Estimates, from a fitted model

For each compound: ML-estimated bandgap [eV]; ML-estimated optical dielectric constant; ML-estimated formation enthalpy [eV/atom]; ML-estimated Debye temperature Θ_D [K]; ML-estimated atomic volume Ω [Å³]
LiPr6Nb3O17: 3.90 4.66 -3.41 410 13.30
RbNa4V2CrO9: 2.29 3.18 -2.34 400 13.85
orthorhombic Cs0.7K0.3SmGeSe4 (P212121, orthorhombic): 2.22 5.5 -1.32 170 30.6
TlYS6: 1.97 6.1 -0.86 210 23.6
Cd0.51Mg0.49Se: 2.80 4.99 -1.08 210 27.0
CoSn2(SN)6: 2.22 5.2 0.20 230 21.7
KGa(SeS3)2: 2.39 4.98 -0.51 200 26.0
Ca3Se3O10: 5.01 3.18 -2.05 380 13.96
Na10Hg2Si4S13: 3.10 4.12 -1.12 250 22.7
Cu0.315Ni0.105Bi2Se3: 0.64 17.0 -0.32 160 27.3
MnY2Se3.8Te0.2: 1.93 6.6 -1.72 230 26.9
Sr6Al4B14O33: 5.62 2.77 -3.04 510 10.83
SnAl0.5Eu0.5BO4: 2.53 3.99 -2.62 400 12.72
Ba3NdV2Sb3S14: 1.43 6.5 -1.28 220 25.1
Sr3Pt2O5F4: 2.36 3.66 -2.48 310 13.79
Bi2Te1.8477S1.0863O0.05I0.005: 0.29 23.4 -0.24 170 30.7